Caption: KYb(WS$_4$)$_2$ unit cell. ML-estimated refractive index: 2.31.

Q: What is the ML-estimated refractive index of Ca$_3$Tm$_2$H$_{12}$O$_{12}$?
A: 1.65.